compound & symmetry & method & result \\
\hline
Zr₁₀Ti₁₅H₅S₁₂N₁₈ & C2/m & ML-r²SCAN & ħω_p 2.18 eV \\
Ca₆Ti₂Al & Fmmm & ML-r²SCAN & formation energy per atom 0.07 eV per atom \\
U₃Hf₃NbP₈ & R3̄m & ML-r²SCAN & estimated Eg 0.00 eV \\
Ge₂AsS₂ & C2/m & ML-r2SCAN+rVV10 & estimated Eg 0.00 eV \\